# Learned estimates of DFT results for materials that may not exist (not calculations)

Calculations on the WC/H-terminated diamond(110) interface with ML-r²SCAN with HSE06 band edges (remark: this method failed a lab check) yield an n-type Schottky barrier height of 4.91 eV.
With ML-r²SCAN+rVV10 with HSE06 band edges, we obtain for cubic TaN(100) on CaMg2N2(10-11), coincidence cell 3 (remark: this method failed a lab check) an n-type Schottky barrier height of 1.30 eV.
Calculations on RbCeAuS3 (space group Cmcm) with ML-r²SCAN+rVV10 yield an effective mass (holes) of 1.60 m_0.
With ML-r²SCAN+rVV10, we obtain for Pb(111)/CoO-terminated PtCoO2(01−11) (remark: this method failed a lab check) a work of interfacial separation per unit area of 1.64 J/m2.
With ML-r²SCAN+U, we obtain for ZnBa5O6 (space group C2/m) a formation energy of -2.54 eV/atom.
With ML-DFT (r2SCAN), we obtain for Ba6HfRu2N9 (space group Immm) a predicted Eg of 0.00 eV.
Calculations on CdAl2O4 (space group Fd-3m) (temperature: 300) with ML-DFT (r2SCAN) yield an average lattice thermal conductivity κL at room temperature without isotope scattering (Boltzmann transport equation, r2SCAN) of 13.2 W/m·K.
With ML-DFT (r2SCAN), we obtain for ordered Ge0.0625Si0.9375S2 (space group I-4) a shear modulus G of 14.0 GPa.
With ML-DFT (r2SCAN), we obtain for ordered Mg0.4Zn0.6Se (space group Cmc21) an optical dielectric constant of 5.36.
With ML-DFT (PBEsol), we obtain for La2Mg4Fe6Co6Ni15 (space group C2/m) a predicted Eg of 0.00 eV.
Calculations on the BiOBr monolayer/Tl(10-10) interface with ML-r²SCAN+rVV10 with HSE06 band edges (remark: this method failed a lab check) yield an n-type Schottky barrier height of -0.48 eV.
Calculations on the Nb3Au2/AlGaN2(000-1) interface with ML-DFT (r2SCAN) yield an interfacial energy σ of 0.92 J/m2.
Calculations on Rh2P on ZnO(000-1) with ML-r²SCAN with HSE06 band edges (remark: this method failed a lab check) yield an n-type Schottky barrier height of 0.40 eV.
With ML-DFT (r2SCAN), we obtain for Sn2Ge (space group R3m) a B0 of 47.6 GPa.
Calculations on Zn16IrP7N24 (space group Pm) with ML-DFT (r2SCAN) yield an electronic part of the relative permittivity at the r²SCAN level of 5.55.
Calculations on SrV2CdF14 (space group Cmc21) with ML-DD-r²SCANH with spin-orbit coupling yield a predicted Eg of 7.38 eV.
With ML-r²SCAN+rVV10, we obtain for melt-quenched amorphous Si0.52Mg0.48O0.98N0.36 (remark: a learned potential made the glass) a formation energy E_f of -2.46 eV/atom.
Calculations on YAs on SiGe(110) with ML-DFT (r2SCAN) yield an interfacial energy σ of 1.02 J/m2.
Calculations on the (010) RbTaP2 surface (space group C2/c) with ML-DFT (r2SCAN) yield an ionization energy of 3.88 eV.
With ML-r²SCAN+rVV10, we obtain for the α-In2Se3 monolayer (tetrahedral In down)/TiC(100) interface a rigid work of separation of 0.34 J/m2.
Calculations on melt-quenched amorphous GeO2–SrO (86 mol% GeO2, 14 mol% SrO) with ML-DFT (r2SCAN) (remark: a learned potential made the glass) yield an energy of formation of -2.23 eV/atom.
With ML-DFT (r2SCAN), we obtain for Mg5BeN4 (space group Pmmn) (at T = 300 K) a lattice thermal conductivity κ_pure of isotopically pure material of 8.4 W/m·K.
With ML-DFT (r2SCAN), we obtain for La2Co3Ni7 (space group P6/mmm) a shear modulus G of 55 GPa.
With ML-r²SCAN+rVV10, we obtain for melt-quenched amorphous Nb2O5–TiO2–GeO2–SiO2 (25.8 mol% Nb2O5, 50.3 mol% TiO2, 17.6 mol% GeO2, 6.3 mol% SiO2) (remark: a learned potential made the glass) a formation energy E_f of -2.86 eV/atom.